1. CaSc3Se4 (No. 65), (201) face: ML-r²SCAN workfunction 2.71 eV